CaGe2As2 (R-3m) was studied in ML-r²SCAN+rVV10, where its reflectivity at 650 nm equals 45 %. Within ML-DFT-r2SCAN, rhombohedral BeAg2S (No. 166) is found to have a reflectivity at 650 nm of 45 %. Within ML-DFT-r2SCAN, monoclinic Cu2Ga3 (No. 15) is found to have an elastic stiffness C33 of 156 GPa. monoclinic K2Be2O3 (No. 14) was studied in ML-DFT-r2SCAN, where its dE_g/dP equals 126 meV/GPa. Within ML-r²SCAN+U, InCrCu4O12 (P1) is found to have an estimated band-gap deformation potential dE_g/d ln V of 1.0 eV. tetragonal NpNi2Si2 (No. 139) was studied in ML-DFT-r2SCAN, where its bare intraband plasma frequency ħω_p equals 3.7 eV. monoclinic MgAg8Ta2 (No. 12) was studied in ML-DFT-r2SCAN, where its ε′(633 nm) equals -9. Within ML-DFT-r2SCAN, tetragonal W4TiSi (No. 125) is found to have a calculated density of 15 g/cm^3.